Formula & Space group & Functional & Result \\
\hline
(10$\bar{1}$2) S1 Se1 surface & P3$_{1}$21 & ML-r2SCAN+rVV10 & ionisation energy 5.46 eV \\
potassium calcium cadmium chloride K$_{3}$Ca$_{2}$CdCl$_{9}$ & P$\bar{4}$m2 & ML-r2SCAN+rVV10 & effective mass of electrons 0.56 m0 \\